Estimates for ideal, clean interfaces

Calculations on trigonal TiTe2(0001)/hexagonal SrPd5(10-10) with ML-estimated r2SCAN+rVV10 yield a W_sep of 1.65 J m⁻².
Calculations on cubic LuRh2(111)/cubic LaZn(110) with ML-estimated r2SCAN+rVV10 yield a W_sep of 3.51 J m⁻².
With ML-estimated r2SCAN+rVV10, we obtain for TiAl(101)/InTaO4(−111) (wolframite type) (remark: this method failed a lab check: a work of adhesion's change between two substrates) a W_sep of 2.18 J m⁻².
With ML-estimated r2SCAN+rVV10, we obtain for Al(111)/ScN(001) (rock salt type) (remark: this method failed its lab check) a W_sep of 1.17 J m⁻².
With ML-estimated r2SCAN+rVV10, we obtain for orthorhombic Co2Si(101)/cubic LuPd(100) a W_sep of 4.19 J m⁻².
With ML-estimated r2SCAN+rVV10, we obtain for Fd-3m MgCu2(110) on P4/nmm LaSF(001) (remark: this method failed a lab check: work of separation) a W_sep of 1.28 J m⁻².
With ML-estimated r2SCAN+rVV10, we obtain for I41/amd Zr9S2(001) on Pm-3m Ca3PN(100) (remark: this method failed a lab check: work of separation) a W_sep of 2.16 J m⁻².
With ML-estimated r2SCAN+rVV10, we obtain for orthorhombic Ga(100)/tetragonal CaZnF4(112) (remark: this method failed a lab check: work of separation) a W_sep of 0.49 J m⁻².
Calculations on trigonal Ta2N(0001)/tetragonal IrO2(101) with ML-estimated r2SCAN+rVV10 yield a W_sep of 6.13 J m⁻².
Calculations on Fm-3m ZrN(100) on R-3m RbPrSe2(10-11) with ML-estimated r2SCAN+rVV10 (remark: this method failed a lab check: work of separation) yield a W_sep of 0.48 J m⁻².
With ML-estimated r2SCAN+rVV10, we obtain for R-3m Ge4As2Te7(0001) on P-3m1 ZrS2(0001) a W_sep of 0.28 J m⁻².
Calculations on P3221 SiO2(10-10) on Pnma SrSnO3(010) with ML-estimated r2SCAN+rVV10 yield a W_sep of 2.55 J m⁻².
With ML-estimated r2SCAN+rVV10, we obtain for tetragonal In(101)/cubic Ti3AlC(100) a W_sep of 2.21 J m⁻².
With ML-estimated r2SCAN+rVV10, we obtain for cubic BaSnO3(100)/orthorhombic CaH2(011) a W_sep of 1.49 J m⁻².
Calculations on cubic LaMg3(111)/orthorhombic W2C(010) with ML-estimated r2SCAN+rVV10 yield a W_sep of 3.84 J m⁻².
Calculations on hexagonal Ti2GaN(0001)/hexagonal TlInS2(0001) with ML-estimated r2SCAN+rVV10 (remark: this method failed a lab check: work of separation) yield a W_sep of 0.96 J m⁻².
With ML-estimated r2SCAN+rVV10, we obtain for Ca(001) on LaGaO3(120) (orthorhombic perovskite structure) (remark: this method failed a lab check: a work of adhesion's change between two substrates) a W_sep of 1.79 J m⁻².
Calculations on tetragonal BaTiO3(100)/cubic Na3OCl(100) with ML-estimated r2SCAN+rVV10 yield a W_sep of 2 J m⁻².
Calculations on orthorhombic FeAl6(001)/rhombohedral RbSmSe2(0001) with ML-estimated r2SCAN+rVV10 (remark: this method failed a lab check: work of separation) yield a W_sep of 0.28 J m⁻².
With ML-estimated r2SCAN+rVV10, we obtain for cubic TbMg(110)/tetragonal CuAlSe2(110) (remark: this method failed a lab check: work of separation) a W_sep of 1.77 J m⁻².
With ML-estimated r2SCAN+rVV10, we obtain for Al3Sc(111)/TiAl-terminated Ti3AlC(001) (antiperovskite type) (remark: this method has passed no lab check, and failed one on pairs that react) a W_sep of 2.53 J m⁻².
With ML-estimated r2SCAN+rVV10, we obtain for C2/m Hf2Te(001) on Pm-3m SrTiO3(110) (remark: this method failed a lab check: work of separation) a W_sep of 1.04 J m⁻².
With ML-estimated r2SCAN+rVV10, we obtain for cubic Co2MnSi(111)/hexagonal Hf5Si3(0001) a W_sep of 4.29 J m⁻².
Calculations on Ce(001)/TiSi(110) (FeB type) with ML-estimated r2SCAN+rVV10 (remark: this method has passed no lab check, and failed one on pairs that react) yield a W_sep of 2.46 J m⁻².
Calculations on rhombohedral PdCoO2(0001)/trigonal Sc2C(0001) with ML-estimated r2SCAN+rVV10 yield a W_sep of 6.45 J m⁻².
Calculations on tetragonal NbIr(101)/cubic NiAl(110) with ML-estimated r2SCAN+rVV10 yield a W_sep of 3.92 J m⁻².
Calculations on Fm-3m LaSe(100) on I4/mmm Hf3Te2(001) with ML-estimated r2SCAN+rVV10 yield a W_sep of 0.82 J m⁻².
With ML-estimated r2SCAN+rVV10, we obtain for cubic K2Pt(110)/orthorhombic NdGaO3(100) a W_sep of 1.24 J m⁻².
With ML-estimated r2SCAN+rVV10, we obtain for P63/mmc Os(10-10) on Pnma BaCO3(101) (remark: this method failed a lab check: work of separation) a W_sep of 0.85 J m⁻².
With ML-estimated r2SCAN+rVV10, we obtain for cubic YIr2(111)/cubic Pt(100) a W_sep of 4.94 J m⁻².
With ML-estimated r2SCAN+rVV10, we obtain for Pmmn Cu3Al(100) on Fm-3m VH2(111) a W_sep of 2.21 J m⁻².
With ML-estimated r2SCAN+rVV10, we obtain for hexagonal YB2(10-10)/orthorhombic RuAs2(010) (remark: this method failed a lab check: work of separation) a W_sep of 2.82 J m⁻².